# Properties predicted by machine learning

compound; symmetry; case; method; remark; result
tetragonal AuNb2Ta; P4/nmm; paired Au-on-Nb and Nb-on-Au antisites, charge: 0; ML-DFT-r2SCAN; -; E_f (close antisite pair) 0.87 eV
a-SiO2/a-HfO2 (oxide layer: 75% Ti + 25% Tb); -; -; ML-DFT-r2SCAN; "a learned potential made the glass; this method failed a lab check; the HfO2 is largely crystalline"; threshold-voltage change (ΔVTH) -0.130 V
Ag; Fm-3m; dilute Mg solute; ML-DFT-r2SCAN; -; solution energy relative to the elemental solute -0.55 eV
crystalline MoZrN2 on amorphous HfO2 with 2 O/nm² between them; -; -; ML-DFT-r2SCAN; "a learned potential made the glass; this method failed a lab check"; EWF 4.33 eV
orthorhombic W6Pt24V3Ti; Imm2; -; ML-DFT-HSE06; -; estimated energy gap 0.00 eV
rhombohedral BaCaS2O8; R-3; -; ML-DFT-r2SCAN; without LO-TO splitting; highest-frequency Γ mode without LO–TO splitting 1163 cm^-1
Sc3RuC4 on AlAs(001); -; -; ML-r2SCAN with HSE06 band edges; this method failed a lab check; electron Schottky barrier 0.53 eV
cubic GaV(111); Pm-3m; -; ML-DFT-r2SCAN; -; adsorption energy of NH3 calculated with the r²SCAN functional -0.93 eV
glassy Al0.87Sc0.13O0.6N0.6; -; -; ML-DFT-r2SCAN; a learned potential made the glass; dielectric constant κ (static) 11.0
amorphous Ta49Si38Y13 oxide; -; -; ML-DFT-HSE06; a learned potential made the glass; estimated gap with tail states 4.98 eV
triclinic Zn4MnMg9Te11Se3; P-1; -; ML-DFT-r2SCAN; without LO-TO splitting; highest-frequency Γ mode without LO–TO splitting 282 cm^-1
orthorhombic MnCuSb6Au6; Amm2; -; ML-DFT-r2SCAN; -; ΔEf -0.03 eV atom⁻¹
crystalline Ti3Os–a-HfO2 interface; -; -; ML-DFT-r2SCAN; a learned potential made the glass; rigid work of separation 4.26 J m⁻²
Fd-3m ZrMo2(100) on R-3m Sr2NI(10-11); -; -; ML-r2SCAN+rVV10 with HSE06 band edges; this method failed a lab check; electron Schottky barrier 0.70 eV
Ba2SrFeTi2F14; C2/c; -; ML-DFT-HSE06; -; estimated energy gap 2.66 eV
monoclinic C2H12ClNK2O8P2; P21/m; -; ML-DFT-HSE06; -; estimated energy gap 7.00 eV
CaSc2In9; P4/mmm; -; ML-DFT-r2SCAN; -; plasma frequency ωp 5.58 eV
crystalline Pt3Ru–a-HfO2 interface; -; -; ML-DFT-r2SCAN; "a learned potential made the glass; this method failed a lab check"; EWF 5.18 eV
monoclinic NiV3ScO10; P21/c; paired Sc-on-V and V-on-Sc antisites, charge: 0; ML-DFT-r2SCAN; -; E_f (close antisite pair) 2.35 eV
glassy Sb18As15Te57Ga10; -; -; ML-r2SCAN+D3; a learned potential made the glass; ΔEf -0.04 eV atom⁻¹
bilayer TcTe2; -; -; ML-r2SCAN+rVV10; this method failed a lab check; separation work 0.329 J m⁻²
hexagonal Ba3AlO3P; P63/mmc; oxygen vacancy; ML-DFT-HSE06; further charges may be stable; transition level ε(+1/0) measured from the VBM 0.84 eV
P63/mmc PtSb(10-10) on F-43m AgI(100); -; -; ML-r2SCAN+rVV10 with HSE06 band edges; this method failed a lab check; electron Schottky barrier 1.48 eV
film of Ag(110) (Fm-3m) on Sc2O2S(0001) (P63/mmc); -; -; ML-r2SCAN+rVV10 with HSE06 band edges; this method failed a lab check; electron Schottky barrier 0.88 eV